{"formula": "orthorhombic BiYS3", "sg": "Pnma", "xc": "ML-r2SCAN+rVV10", "electron effective mass [m_e]": 0.66}
{"formula": "Ba2OTe(001) with a RhTe(10-11) overlayer", "xc": "ML-r2SCAN+rVV10 with HSE06 band edges", "remark": "this method failed a lab check", "electron barrier [eV]": 1.10}
{"formula": "orthorhombic Sc2GeTe4", "sg": "Imma", "xc": "ML-r2SCAN+rVV10", "bulk modulus [GPa]": 46.3}
{"formula": "Nb3Te4 on AlGaN2(000-1)", "xc": "ML-r2SCAN with HSE06 band edges", "remark": "this method failed a lab check", "electron barrier [eV]": 2.31}